Output of a DFT surrogate for possibly hypothetical materials (not calculations).

Y6Mn2Mo3WO24 (P21) by ML-DFT (r2SCAN) -> largest shear d 9 pC/N
Te4Cl2O15 (P1) by ML-r²SCAN+rVV10 and r²SCAN -> largest shear d 25 pC/N
K2Cd2O3 (I213) by ML-DFT (r2SCAN) -> largest shear d 14 pC/N
ScCuSe2 (P212121) by ML-DFT (r2SCAN) -> largest shear d 7 pC/N
TaZnGaTeO8 (Pnc2) by ML-DFT (r2SCAN) -> largest shear d 9 pC/N
Ge3TeSe2 (P3m1) by ML-r²SCAN+rVV10 and r²SCAN -> largest shear d 196 pC/N
MnSi3P4 (I-42m) by ML-DFT (r2SCAN) -> largest shear d 2.9 pC/N
Zn2TeSe (Cm) by ML-r²SCAN+rVV10 and r²SCAN -> largest shear d 0.8 pC/N
In5As3Se3 (Pmm2) by ML-r²SCAN+rVV10 and r²SCAN -> largest shear d 11 pC/N
Ba9Sr3P4S6 (Cm) by ML-r²SCAN+rVV10 and r²SCAN -> largest shear d 5 pC/N
Cu4FeGe2O7 (C2) by ML-r²SCAN and PBEsol+U -> largest shear d 4 pC/N
TiGeSe4 (Cmc21) by ML-r²SCAN+rVV10 and r²SCAN -> largest shear d 9 pC/N
BaBi2TiS6 (P1) by ML-DFT (r2SCAN) -> largest shear d 111 pC/N
BiTiSbO6 (P312) by ML-DFT (r2SCAN) -> largest shear d 11 pC/N
Mg4Ta4CdHgS12 (I-4m2) by ML-DFT (r2SCAN) -> largest shear d 7 pC/N
Mg(IO3)2 (P21) by ML-r²SCAN and HSE06 -> largest shear d 40 pC/N
In3GaSb4 (P-43m) by ML-r²SCAN+rVV10 and r²SCAN -> largest shear d 4 pC/N
Mg2CdSeTe2 (Cmc21) by ML-r²SCAN+rVV10 and r²SCAN -> largest shear d 12 pC/N
RuWMoO6 (Pc) by ML-r²SCAN+U and HSE06 -> largest shear d 5 pC/N
KPrGeS4 (P21) by ML-r²SCAN+rVV10 and r²SCAN -> largest shear d 13 pC/N
Ag2MgSiTe4 (I-42m) by ML-r²SCAN+rVV10 and r²SCAN -> largest shear d 6 pC/N
FeNi3O8 (Cm) by ML-r²SCAN+U and HSE06 -> largest shear d 11 pC/N
ZnInGaSe4 (I-4) by ML-r²SCAN+rVV10 and r²SCAN -> largest shear d 6 pC/N
Y2HfMg2MnS8 (Cmc21) by ML-DFT (r2SCAN) -> largest shear d 10 pC/N
Gd3Tm5O12 (P1) by ML-r²SCAN and HSE06 -> largest shear d 0.32 pC/N
YCoTeO6 (P312) by ML-r²SCAN+U -> largest shear d 5 pC/N
YAgS2 (P212121) by ML-DFT (r2SCAN) -> largest shear d 4 pC/N
Zn2GeTe4 (I-42m) by ML-r²SCAN+rVV10 and r²SCAN -> largest shear d 4 pC/N
LiZn2AlTe4 (I-42m) by ML-r²SCAN+rVV10 and r²SCAN -> largest shear d 1.9 pC/N
MnIn2TiO6 (R3) by ML-r²SCAN+U and HSE06 -> largest shear d 16 pC/N
Ag4FeGe2S7 (C2) by ML-r²SCAN and PBEsol+U -> largest shear d 15 pC/N
Mg2SiTe4 (I-42m) by ML-r²SCAN+rVV10 and r²SCAN -> largest shear d 11 pC/N